Calculated results with some random noise added

α-quartz silicon dioxide, (As_Si–Ga_Si) defect complex by approximate HSE -> (+/0) thermodynamic transition level above the valence band edge 0.36 eV
β-gallia [C2/m], (Be_Ga–Li_Ga) defect complex by approximate HSE -> (−/2−) thermodynamic transition level above the valence band edge 2.37 eV
wurtzite gallium(III) nitride [P6_3mc], (Li_Ga–Mg_Ga) defect complex by approximate HSE (remark: the host may rearrange around Li_Ga–Mg_Ga(0)) -> (0/−) thermodynamic transition level above the valence band edge 1.26 eV
germanium-I, (V_Ge–F_i) defect complex by approximate HSE -> (+/0) thermodynamic transition level above the valence band edge -0.11 eV
diamond (carbon), (Be_C–Be_C) defect complex by approximate HSE -> (+/0) thermodynamic transition level above the valence band edge 0.3 eV
monoclinic hafnium dioxide [P2_1/c], (Sr_Hf–F_i) defect complex by approximate HSE (remark: Sr_Hf–F_i(-1) can rearrange into a lower defect; the host may rearrange around Sr_Hf–F_i(-1); Sr_Hf–F_i can rearrange into a lower defect) -> (−/3−) thermodynamic transition level above the valence band edge 2.12 eV
4H-SiC [P63mc], Mg on Si's site next to S on C's site by approximate HSE -> (+/0) thermodynamic transition level above the valence band edge 0.68 eV
zircon (ZrSiO4), (Al_Si–Al_Si) defect complex by approximate HSE -> (0/2−) thermodynamic transition level above the valence band edge 1.77 eV